Estimated by a model fitted to DFT

We ran estimated r2SCAN+rVV10 on Ca(111) [Fm3̄m] on a Ti₈Se₃(001) [C2/m] substrate and found that its work of separation per unit area is 1.73 J m⁻². We ran estimated r2SCAN+rVV10 on AuSn(101̄1) [P6₃/mmc] on a Ta₃Al₂C(100) [P4₁32] substrate and found that its work of separation per unit area is 2.77 J m⁻². When YbPd(111) [Pm3̄m] on a NbAs(103) [I4₁md] substrate is calculated with estimated r2SCAN+rVV10, the work of separation per unit area is 2.4 J m⁻². We ran estimated r2SCAN+rVV10 on Pm-3m LaPd3(111) on Pnma SrCaSi(100) (remark: this method failed a lab check: work of separation) and found that its work of separation per unit area is 1.41 J m⁻². We ran estimated r2SCAN+rVV10 on ZnGa₂O₄(110) [Fd3̄m] on a MgB₇(010) [Imma] substrate and found that its work of separation per unit area is 3.48 J m⁻². We ran estimated r2SCAN+rVV10 on Au(111)/LaPO₄(010) (remark: this method failed a lab check: a work of adhesion's change between two substrates) and found that its interface separation energy is 0.53 J m⁻². When Ru(101̄1) [P6₃/mmc] on a Li₃P(0001) [P6₃/mmc] substrate is calculated with estimated r2SCAN+rVV10 (remark: this method failed a lab check: work of separation), the work of separation per unit area is 1.98 J m⁻². We ran estimated r2SCAN+rVV10 on P63/mmc Be(10-11) on P63/mmc Ti2InN(0001) and found that its work of separation per unit area is 4.46 J m⁻². We ran estimated r2SCAN+rVV10 on Co₂MnSn(100) [Fm3̄m] on an AgIn₅Se₈(001) [P4̄2m] substrate (remark: this method failed a lab check: work of separation) and found that its work of separation per unit area is 1.93 J m⁻². We ran estimated r2SCAN+rVV10 on Hf₂S(0001) [P6₃/mmc] on a LaTe(100) [Fm3̄m] substrate and found that its work of separation per unit area is 1.88 J m⁻². We ran estimated r2SCAN+rVV10 on Pm-3n Nb3Au(100) on I-4 ZnIn2Se4(100) (remark: this method failed a lab check: work of separation) and found that its work of separation per unit area is 2.3 J m⁻². We ran estimated r2SCAN+rVV10 on Si₂N₂O(100) [Cmc2₁] on a NiF₂(101) [P4₂/mnm] substrate and found that its work of separation per unit area is 2.67 J m⁻². We ran estimated r2SCAN+rVV10 on NbPd₃(001) [I4/mmm] on an AlInAs₂(100) [P4̄m2] [zincblende (110)] substrate (remark: this method failed a lab check: work of separation) and found that its work of separation per unit area is 2.48 J m⁻². We ran estimated r2SCAN+rVV10 on P4/mmm MnIr(110) on Fm-3m Rh(110) and found that its work of separation per unit area is 4.94 J m⁻². We ran estimated r2SCAN+rVV10 on Al(001)/Bi₂O₃(010) (remark: this method failed a lab check: a work of adhesion's change between two substrates) and found that its interface separation energy is 1.06 J m⁻². When Ir(111)/CdF₂(111) is calculated with estimated r2SCAN+rVV10 (remark: this method failed a lab check: a work of adhesion's change between two substrates), the interface separation energy is 0.8 J m⁻².